# Estimates from a network trained on simulations for materials that may not exist (not first-principles results)

C₁₂H₂₈Cl₂MnN₄O₁₀ (space group #2) / ML-r2SCAN+rVV10 / CB1–CB2 separation within the CBM spin channel 0.16 eV
SrLa₄In₅ (space group #123) / ML-r2SCAN meta-GGA / unscreened plasma energy of the conduction electrons 3.13 eV